# Predictions of a model fitted to DFT for known or invented materials

Compound & Symmetry & Functional & Result \\
\hline
Mn2Tc3Ir16 & R-3m & ML-r2SCAN & site magnetic moment (max.) 3.63 μ_B \\
ZrTaRe & Imma & ML-r2SCAN & absorption cross section per unit volume of a small sphere in water from 700 to 1350 nm 3.34 μm²/μm³ \\
ordered V3Sn0.75Ge0.25 & Pmmm & ML-r2SCAN & Young's modulus 165 GPa \\
YTi2InN & P4/mmm & ML-r2SCAN & 12 component of the elastic stiffness tensor in Voigt notation 76 GPa \\